Crystal	Functional	Remark	Density ρ [g/cc]
amorphous Hf54Ge22Pb14Zr10 oxide	ML-r²SCAN+rVV10	a learned potential made the glass	7.73
amorphous Sn62In20W11Zr7 oxide	ML-r²SCAN+rVV10	a learned potential made the glass	6.61
amorphous Al56La25Hf13Si6 oxynitride with 20% N	ML-r²SCAN+rVV10	a learned potential made the glass	5.05
non-crystalline Al32.4Sc7.6O60	ML-r²SCAN+rVV10	a learned potential made the glass	3.28
amorphous Nb34Zr29Al27Si10 oxide	ML-r²SCAN+rVV10	a learned potential made the glass	4.33
non-crystalline La25.1Hf11.3Zr1.1O62.5	ML-r²SCAN+rVV10	a learned potential made the glass	7.09
amorphous W29Ni30P32B9	ML-r2SCAN meta-GGA	a learned potential made the glass	10.50
amorphous In44Ca30Hf26 oxide	ML-r²SCAN+rVV10	a learned potential made the glass	6.48
non-crystalline Si28.6Y7.2Al4.4O29.9N29.9	ML-r²SCAN+rVV10	a learned potential made the glass	3.36
non-crystalline Si16.8Zr6.5Sc5.8Ti5.1O65.7	ML-r²SCAN+rVV10	a learned potential made the glass	3.31
non-crystalline Hf17.1Ti15.4Al1O66.5	ML-r²SCAN+rVV10	a learned potential made the glass	6.90
non-crystalline GaSiTe (atomic ratio Ga:Si:Te = 41:30:29)	ML-r²SCAN+rVV10	a learned potential made the glass	4.77
amorphous Bi31As24S45	ML-r²SCAN+rVV10	a learned potential made the glass	5.13
non-crystalline Hf16.9Si11.2Mg7.9O64	ML-r²SCAN+rVV10	a learned potential made the glass	6.13
amorphous Si77Al15Ca8 oxynitride with 50% N	ML-r²SCAN+rVV10	a learned potential made the glass	2.83
non-crystalline Al33.5Zr5.4O61.1	ML-r²SCAN+rVV10	a learned potential made the glass	3.59